Cu2MgSnSeS3 [Cm]
functional: ML-DFT-r2SCAN
formation energy per atom: -0.7 eV per atom

P-3m1 ThCu2P2(0001) on Pa-3 MgSe2(100)
functional: ML-r2SCAN+rVV10 with HSE06 band edges
valence band offset of ThCu$_{2}$P$_{2}$ with respect to MgSe$_{2}$: 1.1 eV

CaAu2F8 [I-4]
functional: ML-DFT-r2SCAN
remark: without LO-TO splitting
ω$_{max}$(Γ): 612 cm-1

Ti$_{5}$Si$_{3}$/AlGaN$_{2}$(0001)
functional: ML-r2SCAN with HSE06 band edges
remark: this method failed a lab check
E$_{c}$ − E$_{F}$ at the interface: 0.7 eV

Mg$_{3}$CTe [Pm$\bar{3}$m, cubic], $\mathrm{Ge_{C}}$ center, under the most favorable growth conditions for the defect
functional: ML-r2SCAN with HSE06 band edges
remark: further charges may be stable
formation energy (E$_{F}$ = E$_{g}$/2): 2.2 eV

cubic PbS(110) on a monoclinic Nb$_{2}$O$_{5}$(001) substrate
functional: ML-r2SCAN+rVV10 with HSE06 band edges
valence band offset of PbS with respect to Nb$_{2}$O$_{5}$: 3.6 eV

amorphous Si$_{32}$Se$_{68}$
functional: an ML model of a learned potential
ρ: 3.0 g/cm3

Na$_{8}$SnSi$_{6}$O$_{18}$ [P2$_{1}$, monoclinic]
functional: ML-DFT-r2SCAN
ε$_{elec}$ from r2SCAN: 2.4

Ba$_{2}$SrMgNb$_{2}$O$_{9}$ [P3m1, trigonal], (0001) surface plane
functional: ML-DFT-r2SCAN
surface energy: 1.2 J/m2

Ca$_{10}$Ga$_{3}$Au$_{2}$ [I$\bar{4}$m2, tetragonal]
functional: ML-DFT-PBEsol
shear modulus: 14 GPa

ThP$_{2}$S$_{6}$ [P4$_{2}$/m, tetragonal], $\mathrm{S_{Th}}$ center
functional: ML-DFT-HSE06
remark: further charges may be stable
(+1/0) defect level above the top of the valence band: 0.6 eV

NdSbO$_{4}$ [I4$_{1}$/a, tetragonal], (001) surface plane
functional: ML-DFT-r2SCAN
remark: 4f levels left out
IP: 7.2 eV